Estimates, from a fitted model

For each compound: ML-estimated fundamental gap [eV]; ML-estimated bulk modulus [GPa]; ML-estimated total thermal conductivity [W/(m K)]; ML-estimated Debye temperature [kelvin]
Cs$_2$Cu$_2$Bi$_2$Se$_5$ (cesium copper bismuth selenide) | 0.71 26.4 0.419 157
SmZn$_{0.92}$Cu$_{0.08}$AsO | 1.6 88 2.34 300
ClV(PO$_3$)$_2$ | 2.6 40.3 4.16 403
KInTe1.5Se0.5O6 | 4.0 39.3 1.23 265
Eu3.6Sr2.4Ni7H26 | 1.6 51 4.56 369
Dy2Si2S7 | 3.0 53 1.46 288
Ga$_{1.8}$Ta$_{0.5}$Se$_{2.5}$ (gallium tantalum selenide) | 1.6 29.8 2.19 196
Si$_{0.4}$Ti$_{0.6}$O$_2$ | 3.6 124 5.2 677
AlTe$_2$Au | 1.6 51 1.51 174
MnTe0.55Se0.35S0.02O0.08 | 1.9 41.9 1.39 191
BeFe$_2$Cl$_8$ (beryllium iron chloride) | 2.5 14.7 1.74 196
Li$_2$MgGeO$_4$ (lithium magnesium germanate) | 6.0 82 7.8 587
monoclinic Rb$_2$Ta$_2$Nb$_2$S$_{11}$ (rubidium tantalum niobium sulfide) [P2$_1$/m] | 1.3 27.6 1.13 202
Zn$_2$PbI$_6$ (zinc lead iodide) | 3.1 15.1 0.51 112
Na2CdS2 | 2.9 34.7 2.05 274
Mg2MoO5 | 3.6 94 3.90 506
CuH$_2$ (copper hydride) | 2.9 60 5.9 412
Hg$_{7.5}$As$_{3.8}$Ce$_{0.2}$Cl$_6$ | 1.8 30.3 0.479 137
K3Ta2Mn2Te11As3 | 0.78 21.0 0.60 148
Cd3(P25N4)2 | 1.3 34.8 4.70 342
Rb0.08Cs2.92Nb2Se11 | 1.5 15.3 0.62 143
La3AlSn0.1Ge0.4S7 | 2.7 61 1.15 295
TbPS$_3$ | 2.6 53 1.31 266
Sr$_{0.98}$Cd$_{0.02}$Zn$_2$P$_2$ (strontium cadmium zinc phosphide) | 1.7 68 4.84 369